Approximate values: calculated results with some random noise added.

In this work, the valence-band edge of the first layer above that of the second layer for the interface of Zn₀.₃₁₂₅Cd₀.₆₈₇₅S₀.₆₈₇₅Te₀.₃₁₂₅ with Hg₀.₁₈₇₅Zn₀.₈₁₂₅Se₀.₈₁₂₅Te₀.₁₈₇₅, coherently strained to (001)-oriented InP at the approximate HSE06 + SOC level is about 0.05 eV.
Evaluating the valence-band edge of the first layer above that of the second layer for the interface of In₀.₂₅Al₀.₇₅As₀.₈₁₂₅Sb₀.₁₈₇₅ with AlAsSb (62.5% Sb), coherently strained to (001)-oriented InP with approximate HSE06 + SOC gives 0.05 eV.
For the interface of In₀.₉₃₇₅Al₀.₀₆₂₅As₀.₈₇₅Sb₀.₁₂₅ with AlGaSb (6.25% Al), coherently strained to (001)-oriented InAs, the valence-band edge of the first layer above that of the second layer expected from approximate HSE06 + SOC is -0.34 eV.
Checked the approximate HSE06 + SOC valence-band edge of the first layer above that of the second layer for In0.125Al0.375Ga0.5As/In0.375Al0.625As0.25P0.75 on Al0.1875Ga0.8125As(001) and got about 0.7 eV.
Within the approximate HSE06 + SOC approximation, the valence-band edge of the first layer above that of the second layer for the interface of InGaAs (93.75% In) with InGaAs (75% In), coherently strained to (001)-oriented InP takes the value 0.1 eV.
The approximate HSE06 + SOC data give the valence-band edge of the first layer above that of the second layer for the interface of HgCdTe (12.5% Hg) with CdS₀.₁₂₅Se₀.₁₂₅Te₀.₇₅, coherently strained to (001)-oriented CdTe as 0.27 eV.
For reference, the approximate HSE06 + SOC valence-band edge of the first layer above that of the second layer for the interface of InAlAs (56.25% In) with InP, coherently strained to (001)-oriented InP is about 0.2 eV.
Note on the interface of Si with SiGe (68.75% Ge), coherently strained to (001)-oriented Si: valence-band edge of the first layer above that of the second layer with approximate HSE06 + SOC is -0.7 eV.
We report the approximate HSE06 + SOC valence-band edge of the first layer above that of the second layer for the interface of SiGe (78.125% Ge) with Si₀.₆₅₆₂₅Ge₀.₂₁₈₇₅Sn₀.₁₂₅, coherently strained to (001)-oriented Si₀.₂₁₈₇₅Ge₀.₇₈₁₂₅ as about 0.1 eV.
Evaluating the valence-band edge of the first layer above that of the second layer for the interface of GaPSb (50% Sb) with AlPSb (18.75% Sb), coherently strained to (110)-oriented AlP₀.₈₁₂₅Sb₀.₁₈₇₅ with approximate HSE06 + SOC gives 0.88 eV.
With the approximate HSE06 + SOC functional, the valence-band edge of the first layer above that of the second layer for AlAs0.6875P0.3125/In0.4375Al0.5625P on AlAs0.6875P0.3125(001) works out to 0.07 eV.
In the case of GaAs/GaAs0.5P0.25Sb0.25 on GaAs(001), the valence-band edge of the first layer above that of the second layer from approximate HSE06 + SOC is about -0.50 eV.
Density functional theory with approximate dielectric-dependent hybrid + SOC puts the valence-band edge of the first layer above that of the second layer for the interface of β-Al₀.₇₅In₀.₅Ga₀.₇₅O₃ with β-AlIn₀.₂₅Ga₀.₇₅O₃, coherently strained to (2̄01)-oriented β-AlIn₀.₂₅Ga₀.₇₅O₃ (remark: this method failed a lab check: barrier for holes) at 0.37 eV.
In the approximate HSE06 + SOC description of the interface of InGaSb (56.25% In) with InAlSb (37.5% In), coherently strained to (001)-oriented InAs₀.₂₅Sb₀.₇₅ (remark: a layer has next to no gap), the valence-band edge of the first layer above that of the second layer is 0.34 eV.
The approximate HSE06 + SOC value of the valence-band edge of the first layer above that of the second layer for the interface of AlGaN (18.75% Al) with InAlN (31.25% In), coherently strained to (0001)-oriented GaN (remark: this method failed a lab check: barrier for holes) is about -0.4 eV.
The valence-band edge of the first layer above that of the second layer that approximate HSE06 + SOC assigns to the interface of InAsP (93.75% P) with InAsP (81.25% P), coherently strained to (001)-oriented InP is about 0.0 eV.
Checked the approximate HSE06 + SOC valence-band edge of the first layer above that of the second layer for the interface of In₀.₈₁₂₅Ga₀.₁₈₇₅As₀.₉₃₇₅Sb₀.₀₆₂₅ with GaSb, coherently strained to (001)-oriented GaSb and got -0.41 eV.
For GaAs0.375Sb0.625/In0.25Al0.75As0.6875Sb0.3125 on InAs0.125P0.875(001), the approximate HSE06 + SOC valence-band edge of the first layer above that of the second layer is about 0.68 eV.
